Approximate values: calculated results with some random noise added.

We report the approximate DFT (r2SCAN) E(solute at interface) − E(solute in bulk Si0.75Ge0.25) for Br as an interstitial at the interface of Si0.75Ge0.25 on Si(110) (1.19×10¹⁴ per cm²) (remark: another sort of site lies lower; the alloy is an ordered stand-in) as 0.02 eV.
Next is an interfacial Zn_Ge or Zn_Si defect in the Si0.5Ge0.5/Si(001) heterostructure (0.84×10¹⁴ cm⁻²) (remark: the alloy is an ordered stand-in), where approximate DFT (r2SCAN) puts the ΔE_seg (bulk Si → interface) at about -0.36 eV.
The predicted ΔE_seg (bulk Si → interface) for Ga_Ge or Ga_Si at the Ge/Si(110) interface (1.59×10¹⁴ cm⁻²), using approximate DFT (r2SCAN), is about -0.5 eV.
For the ΔE_seg (bulk Si → interface) of H_i at the Ge/Si(110) heterointerface (1.59×10¹⁴ cm⁻²), approximate hybrid DFT (HSE06) yields 0.1 eV.
The approximate hybrid DFT (HSE06) result for the ΔE_seg (bulk Ge → interface) of O_i at the Ge/Si(110) heterointerface (1.59×10¹⁴ cm⁻²) is -1.59 eV.
Turning to Bi in place of Ge or Si at the interface of Ge on Si(110) (0.8×10¹⁴ per cm²), the approximate DFT (r2SCAN) ΔE_seg (bulk Ge → interface) amounts to 0.0 eV.
The approximate DFT (r2SCAN) E(solute at interface) − E(solute in bulk In0.5Ga0.5As) for N substituting for As or P at the In0.5Ga0.5As/InP(001) interface (1.43×10¹⁴ cm⁻²) is -0.1 eV.
The short answer is that the approximate DFT (r2SCAN) E(solute at interface) − E(solute in bulk In0.5Ga0.5P) for an interfacial B impurity occupying the Al, Ga or In site in the In0.5Al0.5P-on-In0.5Ga0.5P(001) heterostructure (1.55×10¹⁴ cm⁻²) is 0.0 eV.
With approximate DFT (r2SCAN), the ΔE_seg (bulk Si → interface) for an interfacial As_Ge or As_Si defect in the Si0.5Ge0.5/Si(110) heterostructure (0.6×10¹⁴ cm⁻²) (remark: the alloy is an ordered stand-in) is about -0.03 eV.
In the approximate hybrid DFT (HSE06) description of Na as an interstitial at the interface of Ge on Si0.25Ge0.75(001) (1.59×10¹⁴ per cm²) (remark: the alloy is an ordered stand-in), the E(solute at interface) − E(solute in bulk Si0.25Ge0.75) is 0.0 eV.
The short answer is that the approximate hybrid DFT (HSE06) E(solute at interface) − E(solute in bulk GaAs) for an interstitial O atom at the GaAs-on-Ge(001) interface (1.55×10¹⁴ cm⁻²) (remark: a nearly equal site gives another shift) is -0.57 eV.
What does approximate hybrid DFT (HSE06) give for the ΔE_seg (bulk Ge → interface) of Li_i at the Ge/Si(110) heterointerface (1.59×10¹⁴ cm⁻²)? about 0.08 eV.
For reference, the approximate DFT (r2SCAN) ΔE_seg (bulk Si → interface) for In in place of Si at the interface of GaP on Si(001) (1.69×10¹⁴ per cm²) is about -0.88 eV.
The approximate DFT (r2SCAN) data give the E(solute at interface) − E(solute in bulk Si0.5Ge0.5) for an interstitial F atom at the Si0.5Ge0.5-on-Si(111) interface (1.95×10¹⁴ cm⁻²) (remark: the alloy is an ordered stand-in) as 0.0 eV.
According to approximate DFT (r2SCAN), the E(solute at interface) − E(solute in bulk Si0.75Ge0.25) for an interfacial Zn_Ge or Zn_Si defect in the Si0.75Ge0.25/Si(110) heterostructure (1.19×10¹⁴ cm⁻²) (remark: the alloy is an ordered stand-in) equals 0.1 eV.
For Se_Ge or Se_Si at the Ge/Si(110) interface (0.8×10¹⁴ cm⁻²), we find the approximate DFT (r2SCAN) ΔE_seg (bulk Si → interface) to be -0.11 eV.
With exchange and correlation described by approximate DFT (r2SCAN), the ΔE_seg (bulk Ge → interface) for the GaAs/Ge(110) heterojunction with Bi replacing an interfacial Ge atom (1.46×10¹⁴ cm⁻²) is 0.0 eV.
